All values below are estimates from a machine-learned model of what the named method would give, not calculations or measurements. Some random noise has been added.

Note on the nickel(111)/N-ended ε-TaN-type tantalum nitride (11-21) interface after the addition of 4.8e14 O atoms per square centimetre (remark: not checked against measurements): relaxed interfacial work of separation with surrogate r²SCAN is 1.7 J/m2.
If surrogate r2SCAN+rVV10 is used for the niobium(110)/hafnium monosilicide (210) stack with F at 8.5 atoms per nm² between the layers (remark: this method has passed no lab check, and failed one on pairs that react), the resulting work of separation after relaxation is 1.5 J/m2.
This section concerns niobium(110) on TiO2-ended barium titanate (001) with Zr impurities at 8.4e14 cm⁻² where the two meet (remark: this method failed a lab check: a work of adhesion's change between two substrates), whose impurity-modified work of separation in surrogate r2SCAN+rVV10 is 3.03 J/m2.
Modelling iridium(001) on diniobium carbide (01-11) with an amount of O equivalent to 0.50 ML trapped beneath the film (remark: not checked against measurements) with surrogate r²SCAN, one finds that the relaxed work of separation (cost per unit area of detaching the film, with the impurity on the more favourable face) is 0.8 J/m2.
As for Al3Sc(111) on zirconium carbide (001) with 5.3 atoms of P per square nanometre trapped beneath the film (remark: this method has passed no lab check, and failed one on pairs that react), the work of separation (relaxed, with the impurity staying on whichever surface gives the lower energy) with surrogate r2SCAN+rVV10 comes out at 1.5 J/m2.
With exchange and correlation described by surrogate r²SCAN, the relaxed separation energy per unit area for tungsten(110) bonded to molybdenum mononitride (10-11) with C at a coverage of 0.92 ML in between (remark: not checked against measurements) is 2.08 J/m2.
With the surrogate r²SCAN functional, the relaxed work of separation for molybdenum(110) deposited over a sheet density of 4.6e14 C atoms per cm² on lanthanum scandate (010) (remark: not checked against measurements) works out to about 1.1 J/m2.
